Estimates, from a fitted model

Columns: ML-estimated E_g [eV]; ML-estimated thermal conductivity [W/m·K]; ML-estimated Debye characteristic temperature [K]
K1.8Rb0.2SrTa2O7 3.80 1.96 415
Ag$_{0.32}$Bi$_2$Se$_{2.82}$Te$_{0.18}$ 0.53 0.57 159
KAg$_5$S$_{0.1}$Se$_{2.9}$ 0.84 0.229 157
Sr12Zr6Te23Se 0.67 0.68 187
Zn$_{0.2}$Cd$_{0.8}$H$_2$ 3.43 1.83 241
GaSb0.12As0.88 1.09 12.7 330
RuSi0.9Ge0.1 0.33 7.9 490
Cu$_6$PSe$_{0.06}$S$_{4.94}$Cl 2.20 0.86 283
Bi2 Cd2 I3 Li1 O7 2.85 0.76 196
K2 Nb4 O19 Se4 3.61 1.66 330
Ag2 Al1 Cr1 Fe1 O5 2.16 2.94 422
Cl2Pd6S5 1.23 3.47 233
GeSbO2Br 2.87 1.22 212
As5 Na1 S8 2.19 1.13 214
Mn0.97Sn0.03S 2.96 3.46 312
Cs1 Ga1 Mo2 O8 4.05 2.20 260